Wherever a method is named below, the value is a machine-learned estimate of what it would give, not a calculation or measurement. Some random noise has been added.

Using estimated HSE06, we find that the pairing energy (isolated neutral defects minus neutral pair, positive if bound) for substitutional Co on the Ge site next to one Sb atom in place of a host Si atom in SiGe, ordered as zinc blende (the real alloy is random) is 1.7 eV.
In this work, the binding energy for Se at a site normally held by Ge in the first coordination shell of P on the Ge sublattice in Ge (Fd-3m) (remark: all defects neutral) at the estimated HSE06 level is 0.9 eV.
For Ir(111) bonded to BaO-ended BaSnO3(001) (cubic perovskite structure) with C at 0.12 monolayer coverage in between (remark: this method failed a lab check: a work of adhesion's change between two substrates), the impurity-modified work of separation expected from estimated r2SCAN+rVV10 is about 1.3 J/m².
With exchange and correlation described by estimated r2SCAN, the interfacial dopant segregation energy for SrSi (relaxed from COD 1538529) on SiGe(110) with B at a site normally held by Si at the interface (remark: an idealized interface) is about -0.7 eV.
With estimated HSE06, the pairwise binding energy for the Y-on-Ti substitution and Mn occupying one Ti site side by side in tetragonal SrTiO3 (remark: all defects neutral) is 0.13 eV.
The estimated HSE06 prediction for the binding energy (separated minus paired, all defects neutral) of substitutional La on the Zn site in the first coordination shell of the vanadium interstitial in zinc-blende ZnS is 0.36 eV.
Within estimated HSE06, the defect-pair binding energy for the W_i defect paired with Hf substituting for Al at nearest-neighbour distance in wurtzite AlN (remark: all defects neutral) comes to about 0.77 eV.
Note that the estimated HSE06 pair binding energy (energy of the isolated neutral defects minus that of the neutral pair) for the nearest-neighbour configuration of La substituting for In and the Ni_i defect in InGaAs2 (P-4m2) is 0.4 eV.
At the estimated HSE06 level, the interstitial detachment energy (cost of moving the added interstitial far from the cluster, all species neutral) for one Cl atom in an interstitial position attached to a vacancy decorated with one P on adjacent substitutional sites in Ge (Fd-3m) is 2.60 eV.
This section concerns a vacancy with one N and two Mg on neighbouring lattice sites in germanium, whose total complex binding energy (summed formation energies of the neutral constituents minus that of the neutral cluster) in estimated HSE06 is about 4.1 eV.
